Estimates, from a fitted model

# ML-estimated stiffness coefficient C11 [GPa]; ML-estimated θ_D [K]; ML-estimated highest Γ-point phonon frequency [cm⁻¹]
GePdO4 is 330, 550, 778
KCeErS<sub>4</sub> is 90, 247, 350
CaPMo is 160, 350, 386
Cs<sub>2</sub>LiBiF<sub>6</sub> is 58, 217, 459
MnCuS2 is 90, 267, 342
LiRhF<sub>4</sub> is 120, 386, 595
Rb<sub>3</sub>InBAs<sub>3</sub> is 33, 148, 858
Fe<sub>2</sub>SeO<sub>6</sub> is 200, 481, 873